Task: estimate the ML-HSE06 with spin-orbit coupling where it matters, averaged at 300 K result for Zn4In3AlP4Te4 (space group R3m) (carriers: both).
Answer: mean hole mass in HSE06 0.4 mₑ

Q: What does ML-r²SCAN+rVV10 give for C16H11N2OP (space group No. 2)?
A: The hole mass is 10 m_e.